Estimates from a network trained on simulations (not calculations):

[ML-r2SCAN+rVV10 and r2SCAN] MgInGaSe4 (space group No. 82): maximum polar LO phonon wavenumber = 311 1/cm
[ML-DFT-r2SCAN] InAl3P4 (space group No. 215): maximum polar LO phonon wavenumber = 472 1/cm
[ML-r2SCAN+U and HSE06] Y5W2S3O15 (space group No. 14): maximum polar LO phonon wavenumber = 931 1/cm
[ML-DFT-r2SCAN] Ho2O2Se (space group No. 164): maximum polar LO phonon wavenumber = 550 1/cm
[ML-DFT-r2SCAN] Sr3Mg2Si5SbP9 (space group No. 2): maximum polar LO phonon wavenumber = 537 1/cm
[ML-r2SCAN and r2SCAN+rVV10] Ba2ZnBiAs (space group No. 36): maximum polar LO phonon wavenumber = 200 1/cm
[ML-DFT-r2SCAN] SrSi4O9 (space group C2/m): maximum polar LO phonon wavenumber = 1197 1/cm
[ML-DFT-r2SCAN] K5YP2OsCl4O10 (space group No. 15): maximum polar LO phonon wavenumber = 1153 1/cm
[ML-DFT-r2SCAN] K3AsS3 (space group P213): maximum polar LO phonon wavenumber = 365 1/cm
[ML-r2SCAN+rVV10 and r2SCAN] rubidium magnesium triiodide (space group No. 62): maximum polar LO phonon wavenumber = 246 1/cm
[ML-DFT-r2SCAN] Ba4Th4O11 (space group No. 1): maximum polar LO phonon wavenumber = 611 1/cm
[ML-DFT-r2SCAN] Ag4AlF7 (space group P-1): maximum polar LO phonon wavenumber = 709 1/cm
[ML-r2SCAN+rVV10 and r2SCAN] Ba2OSe (space group P4/nmm): maximum polar LO phonon wavenumber = 432 1/cm
[ML-DFT-r2SCAN] Ca2BiInO6 (space group No. 14): maximum polar LO phonon wavenumber = 649 1/cm
[ML-r2SCAN+rVV10 and r2SCAN] Sr2CaAs2 (space group Ibam): maximum polar LO phonon wavenumber = 259 1/cm
[ML-DFT-r2SCAN] NaHgSnS3 (space group C2/c): maximum polar LO phonon wavenumber = 359 1/cm